Estimates, from a fitted model

# ML-estimated lattice constant a [nm]; ML-estimated heat conductivity [W/mK]; ML-estimated Debye temperature [K]; ML-estimated thermal expansion coefficient [10⁻⁶/K]
rhombohedral In1 K1 O2 (space group R-3m, #166) is 0.3355, 6.1, 415, 13.6
hexagonal V2Ge0.73P0.27C (space group P6_3/mmc, #194) is 0.3062, 21, 577, 9.4
BaSc (space group Pm-3m) is 0.4244, 10, 164, 16.7
cubic Al1 O4 Sc2 (space group Fd-3m, #227) is 0.942, 10, 703, 7.7
PrSeF (space group P63/mmc) is 0.4167, 2.8, 310, 12.9
tetragonal As2 Cd1 Gd1 (space group P4/nmm, #129) is 0.4315, 5.7, 234, 13.4
Mn2MgP2 (space group P-3m1) is 0.3892, 4.4, 388, 14.4
tetragonal Ba3 Co1 O12 S4 (space group I4_1/a, #88) is 0.945, 1.7, 302, 16.2
Er(CrSi)6 (space group P6/mmm) is 0.5718, 5.4, 643, 10.9
Ge0.79Sn0.21Bi2Te4 (space group R-3m) is 0.4291, 0.70, 155, 18.9
hexagonal B1 Pd1 Tl1 (space group P-62m, #189) is 0.645, 19, 208, 13.6
cubic Al1 La4 Os1 (space group F-43m, #216) is 1.373, 0.79, 172, 11.6
rhombohedral Cr1 F3 Na3 O3 (space group R3, #146) is 0.5867, 2.1, 361, 27.7
cubic AgAu2.4Pd1.6 (space group Fm-3m, #225) is 0.4109, 180, 215, 13.4
cubic Mn4 P12 Y1 (space group Im-3, #204) is 0.766, 6.9, 659, 9.4
hexagonal Al2 Na2 (space group P6_3/mmc, #194) is 0.660, 13, 335, 32.6
rhombohedral S6 Sr3 Zn1 Zr1 (space group R-3c, #167) is 1.088, 0.78, 291, 14.4
Ga0.42Sc0.58N (space group P63mc) is 0.3368, 7.8, 634, 7.7
NbAsPO7 (space group Pa-3) is 0.774, 3.4, 412, 4.3
cubic AgBa0.48As0.52Se2 (space group Fm-3m, #225) is 0.781, 0.44, 164, 15.2
NdSi12Ru4 (space group Im-3) is 0.801, 6.2, 539, 8.6
tetragonal BaCu0.93In1.07N2 (space group I4/mmm, #139) is 0.4005, 3.7, 306, 12.1
trigonal Ba4.85Eu0.15Nb4O15 (space group P-3m1, #164) is 0.5657, 1.5, 388, 11.4
tetragonal Gd0.91Sm0.09Mn2Ge2 (space group I4/mmm, #139) is 0.4151, 4.0, 337, 15.3
tetragonal Fe0.73Co0.27Se (space group P4/nmm, #129) is 0.3998, 3.2, 201, 15.9
FeCoBi2O6 (space group R-3c) is 0.5981, 2.6, 300, 9.1
Ba2NiN2 (space group I4/mmm) is 0.4131, 2.2, 239, 17.7
tetragonal Al2 Mg1 Se4 (space group I-4, #82) is 0.5946, 2.2, 267, 8.8
Ag2HgSnTe4 (space group I-42m) is 0.649, 0.8, 149, 7.0